# Learned estimates of DFT results for materials that may not exist

ML-r2SCAN with hybrid band edges run on amorphous Ga0.6Hf0.4O1.7 on InGaAs2 (remark: a learned potential made the glass; this method failed a lab check) finished: electron tunneling barrier = 1.73 eV
ML-r2SCAN with hybrid band edges run on amorphous Ti0.2Si0.8O2 on Si (remark: a learned potential made the glass; this method failed a lab check) finished: electron tunneling barrier = 1.71 eV
ML-r2SCAN with hybrid band edges run on amorphous Ga0.7Zr0.3O1.65 on 4H-SiC (remark: a learned potential made the glass; this method failed a lab check) finished: electron tunneling barrier = -0.29 eV
ML-r2SCAN with hybrid band edges run on amorphous Y0.7Sb0.3O1.8 on In2AsP (remark: a learned potential made the glass; this method failed a lab check) finished: electron tunneling barrier = 2.12 eV
ML-r2SCAN with hybrid band edges run on amorphous Ho0.9Ge0.1O1.55 on 4H-SiC (remark: a learned potential made the glass; this method failed a lab check; 4f levels left out) finished: electron tunneling barrier = -0.02 eV
ML-r2SCAN with hybrid band edges run on amorphous Ga0.6P0.4O1.9 on 4H-SiC (remark: a learned potential made the glass; this method failed a lab check) finished: electron tunneling barrier = 1.15 eV
ML-r2SCAN with hybrid band edges run on amorphous Al0.5Si0.5O0.7N0.7 on 1L-MoS2 (remark: a learned potential made the glass; this method failed a lab check) finished: electron tunneling barrier = 2.08 eV
ML-r2SCAN with hybrid band edges run on amorphous Ho2Ti2O7 on GaAs (remark: a learned potential made the glass; this method failed a lab check; 4f levels left out) finished: electron tunneling barrier = 1.28 eV
ML-r2SCAN with hybrid band edges run on amorphous Hf0.6Mg0.4O1.6 on GaN (remark: a learned potential made the glass; this method failed a lab check) finished: electron tunneling barrier = 1.85 eV
ML-r2SCAN with hybrid band edges run on amorphous Zr0.6Hf0.4O2 on 3C-SiC (remark: a learned potential made the glass; this method failed a lab check) finished: electron tunneling barrier = 2.06 eV
ML-r2SCAN with hybrid band edges run on amorphous Y0.7La0.3O0.91N0.39 on 4H-SiC (remark: a learned potential made the glass; this method failed a lab check) finished: electron tunneling barrier = -0.37 eV
ML-r2SCAN with hybrid band edges run on amorphous Zn0.6Y0.4O0.73N0.31 on monolayer MoSe2 (remark: a learned potential made the glass; this method failed a lab check) finished: electron tunneling barrier = 1.28 eV
ML-r2SCAN with hybrid band edges run on amorphous In2O3 on 1L-WS2 (remark: a learned potential made the glass; this method failed a lab check) finished: electron tunneling barrier = -1.35 eV
ML-r2SCAN with hybrid band edges run on amorphous Be0.9Si0.1O1.1 on InP (remark: a learned potential made the glass; this method failed a lab check) finished: electron tunneling barrier = 3.95 eV
ML-r2SCAN with hybrid band edges run on amorphous SiN0.36O1.45 on 1L-MoS2 (remark: a learned potential made the glass; this method failed a lab check) finished: electron tunneling barrier = 2.85 eV
ML-r2SCAN with hybrid band edges run on amorphous Y0.8Si0.2O1.6 on 4H-SiC (remark: a learned potential made the glass; this method failed a lab check) finished: electron tunneling barrier = 0.71 eV
ML-r2SCAN with hybrid band edges run on amorphous Mg0.6Hf0.4O1.4 on GaN (remark: a learned potential made the glass; this method failed a lab check) finished: electron tunneling barrier = 1.58 eV
ML-r2SCAN with hybrid band edges run on amorphous Ti0.9Hf0.1O1.22N0.52 on 4H-SiC (remark: a learned potential made the glass; this method failed a lab check) finished: electron tunneling barrier = -0.83 eV
ML-r2SCAN with hybrid band edges run on amorphous Y0.9Mg0.1O1.45 on GaN (remark: a learned potential made the glass; this method failed a lab check) finished: electron tunneling barrier = 1.35 eV
ML-r2SCAN with hybrid band edges run on amorphous Zn0.5Si0.5O1.09N0.27 on 4H-SiC (remark: a learned potential made the glass; this method failed a lab check) finished: electron tunneling barrier = 0.41 eV
ML-r2SCAN with hybrid band edges run on amorphous B0.8Zn0.2Sr1.7 on GaN (remark: a learned potential made the glass; this method failed a lab check) finished: electron tunneling barrier = 0.67 eV
ML-r2SCAN with hybrid band edges run on amorphous GaN0.14O1.29 on 4H-SiC (remark: a learned potential made the glass; this method failed a lab check) finished: electron tunneling barrier = -1.13 eV
ML-r2SCAN with hybrid band edges run on amorphous Ti0.9Dy0.1O1.95 on Ge (remark: a learned potential made the glass; this method failed a lab check; 4f levels left out) finished: electron tunneling barrier = 1.19 eV
ML-r2SCAN with hybrid band edges run on amorphous Al0.8Tm0.2O1.29N0.14 on GaN (remark: a learned potential made the glass; this method failed a lab check; 4f levels left out) finished: electron tunneling barrier = 2.13 eV